Estimates from a network trained on simulations for known or invented materials.

According to ML-r2SCAN+rVV10, the (103) surface plane of orthorhombic LuPr3Te2 (Fddd) has a surface energy of 0.84 J/m².